ML-r2SCAN+rVV10 gives a (01-1)-oriented surface of triclinic Ag3O4P (space group P1) a VBM depth below vacuum of 5.86 eV.
ML-r2SCAN+rVV10 predicts that a film of BaO(100) on AgAuF4(100) (remark: this method failed a lab check) has a W_sep of 0.90 J/m^2.